Rough figures, taken from calculations and perturbed at random

| Formula | Symmetry | System | Theory | Remark | Result |
|---|---|---|---|---|---|
| beta-silicon nitride | - | aluminum-vacancy pair (Al_{Si}–V_{N}) | approximate HSE06 | - | binding energy (positive if they attract) (Al_Si(-1) + v_N(0) → Al_Si–v_N(-1)) 0.5 eV |
| gallium arsenide | - | selenium-vacancy pair (Se_{As}–V_{Ga}) | approximate HSE06 | v_Ga can rearrange into a lower defect | binding energy (positive if they attract) (Fermi level at mid-gap) 1.9 eV |
| c-boron nitride | - | oxygen-sulfur pair (O_{N}–S_{N}) | approximate HSE06 | - | binding energy (positive if they attract) (between neutral defects) 1.59 eV |
| HZO | Pc | nitrogen-strontium pair (N_{O}–Sr_{Hf}), an ordered alloy | approximate HSE06 | - | binding energy (positive if they attract) (N_O(+4) + Sr_Hf(-2) → N_O–Sr_Hf(+2)) 2.09 eV |
| 2H-tungsten disulfide | P63/mmc | oxygen-oxygen pair (O_{S}–O_{S}) | approximate HSE06 | - | binding energy (positive if they attract) (Fermi level at the conduction band's bottom) 0.09 eV |
| sapphire (alumina) | - | hafnium-hafnium pair (Hf_{Al}–Hf_{Al}) | approximate HSE06 | - | binding energy (positive if they attract) (Hf_Al(0) + Hf_Al(0) → Hf_Al–Hf_Al(0)) 1.71 eV |
| anatase TiO2 | I41/amd | Al on Ti's site next to Mg on Ti's site | approximate HSE06 | - | binding energy (positive if they attract) (Fermi level at mid-gap) -0.07 eV |
| wurtzite GaN | P63mc | Cd on Ga's site next to P on N's site | approximate HSE06 | Cd_Ga–P_N can rearrange into a lower defect | binding energy (positive if they attract) (Cd_Ga(-1) + P_N(0) → Cd_Ga–P_N(-1)) -0.21 eV |
| silicon | - | tellurium-chlorine pair (Te_{Si}–Cl_{i}) | approximate HSE06 | - | binding energy (positive if they attract) (between neutral defects) 1.67 eV |
| baddeleyite (zirconia) | - | silicon-yttrium pair (Si_{Zr}–Y_{Zr}) | approximate HSE06 | the host may rearrange around Si_Zr–Y_Zr(+1) | binding energy (positive if they attract) (Si_Zr(+1) + Y_Zr(0) → Si_Zr–Y_Zr(+1)) 0.82 eV |
| hafnon (hafnium silicate) | - | silicon-vacancy pair (Si_{Hf}–V_{Hf}) | approximate HSE06 | the host may rearrange around Si_Hf–v_Hf(+1); the host may rearrange around v_Hf(+1) | binding energy (positive if they attract) (Si_Hf(0) + v_Hf(+1) → Si_Hf–v_Hf(+1)) 1.49 eV |
| zinc oxide | - | lithium-vacancy pair (Li_{Zn}–V_{O}) | approximate HSE06 | Li_Zn probably holds its hole too weakly here | binding energy (positive if they attract) (Li_Zn(-1) + v_O(+2) → Li_Zn–v_O(+1)) 0.98 eV |
| aluminum nitride | - | beryllium-magnesium pair (Be_{Al}–Mg_{Al}) | approximate HSE06 | - | binding energy (positive if they attract) (Be_Al(0) + Mg_Al(-1) → Be_Al–Mg_Al(-1)) 0.5 eV |
| cubic BAs | F-43m | Be on B's site next to a vacancy of B | approximate HSE06 | - | binding energy (positive if they attract) (Be_B(-1) + v_B(-2) → Be_B–v_B(-3)) -0.62 eV |
| Si2N2O | Cmc21 | Al on Si's site next to Al on Si's site | approximate HSE06 | - | binding energy (positive if they attract) (Fermi level at the valence band's top) 0.07 eV |
| alpha-quartz silica | - | magnesium-tin pair (Mg_{Si}–Sn_{Si}) | approximate HSE06 | - | binding energy (positive if they attract) (Mg_Si(-1) + Sn_Si(0) → Mg_Si–Sn_Si(-1)) 0.23 eV |
| beta-gallium oxide | C2/m | aluminum-tin pair (Al_{Ga}–Sn_{Ga}) | approximate HSE06 | - | binding energy (positive if they attract) (Al_Ga(0) + Sn_Ga(+1) → Al_Ga–Sn_Ga(+1)) 0.07 eV |
| zinc-blende ZnS | F-43m | Na on Zn's site next to a vacancy of S | approximate HSE06 | - | binding energy (positive if they attract) (Na_Zn(-1) + v_S(+2) → Na_Zn–v_S(+1)) 1.56 eV |
| rhombohedral LaAlO3 | R-3c | Sr on La's site next to a vacancy of La | approximate HSE06 | Sr_La–v_La(+1) has rearranged away from the named sites; the host may rearrange around Sr_La–v_La(+1); a lower state of Sr_La–v_La(+1) may be missing | binding energy (positive if they attract) (Sr_La(0) + v_La(+1) → Sr_La–v_La(+1)) 1.48 eV |
| zinc telluride | - | chlorine-phosphorus pair (Cl_{Te}–P_{Te}) | approximate HSE06 | - | binding energy (positive if they attract) (Cl_Te(+1) + P_Te(-1) → Cl_Te–P_Te(0)) 0.52 eV |
| C | Fd-3m | N on C's site next to P on C's site | approximate HSE06 | - | binding energy (positive if they attract) (N_C(+1) + P_C(+1) → N_C–P_C(+2)) -0.65 eV |
| 4H-silicon carbide | - | silicon-silicon pair (Si_{C}–Si_{C}) | approximate HSE06 | - | binding energy (positive if they attract) (Si_C(+1) + Si_C(+1) → Si_C–Si_C(+2)) 0.74 eV |
| wurtzite beryllium oxide | - | hydrogen-hydrogen pair (H_{i}–H_{i}) | approximate HSE06 | - | binding energy (positive if they attract) (between neutral defects) 3.56 eV |
| indium phosphide | - | oxygen-selenium pair (O_{P}–Se_{P}) | approximate HSE06 | the host may rearrange around O_P–Se_P(0) | binding energy (positive if they attract) (between neutral defects) 0.13 eV |
| bixbyite indium oxide | - | gallium-tungsten pair (Ga_{In}–W_{In}) | approximate HSE06 | - | binding energy (positive if they attract) (Fermi level at the conduction band's bottom) 0.13 eV |
| IGZO | P2/m | nitrogen-zinc pair (N_{O}–Zn_{Ga}), an ordered alloy | approximate HSE06 | - | binding energy (positive if they attract) (between neutral defects) 0.31 eV |
| cubic Y2O3 | Ia-3 | F on O's site next to a vacancy of O | approximate HSE06 | - | binding energy (positive if they attract) (F_O(+1) + v_O(0) → F_O–v_O(+1)) 0.47 eV |
| alpha-tin monoxide | - | fluorine-yttrium pair (F_{O}–Y_{Sn}) | approximate HSE06 | F_O–Y_Sn(0) has rearranged away from the named sites | binding energy (positive if they attract) (F_O(+1) + Y_Sn(+1) + 2 e⁻ → F_O–Y_Sn(0)) 0.95 eV |
| antiferrodistortive strontium titanate | - | aluminum-sodium pair (Al_{Ti}–Na_{Sr}) | approximate HSE06 | sensitive to the host's soft mode; the perfect host can distort, which the reference lacks; the host may rearrange around Al_Ti–Na_Sr(0) | binding energy (positive if they attract) (Al_Ti(+1) + Na_Sr(-1) → Al_Ti–Na_Sr(0)) 0.64 eV |
| CuAu-I ordered InGaAs2 | P-4m2 | silicon-vacancy pair (Si_{In}–V_{Ga}), an ordered alloy | approximate HSE06 | Si_In–v_Ga(0) may not be converged; Si_In–v_Ga can rearrange into a lower defect; v_Ga can rearrange into a lower defect | binding energy (positive if they attract) (Si_In(+1) + v_Ga(-1) → Si_In–v_Ga(0)) 0.65 eV |
| zinc-blende SiGe | - | tin-vacancy pair (Sn_{Ge}–V_{Si}), an ordered alloy | approximate HSE06 | Sn_Ge(0) can rearrange into a lower defect | binding energy (positive if they attract) (Sn_Ge(0) + v_Si(-1) → Sn_Ge–v_Si(-1)) 1.01 eV |
| ferroelectric orthorhombic hafnium oxide | - | nitrogen-titanium pair (N_{O}–Ti_{Hf}) | approximate HSE06 | - | binding energy (positive if they attract) (N_O(-1) + Ti_Hf(-1) → N_O–Ti_Hf(-2)) -0.17 eV |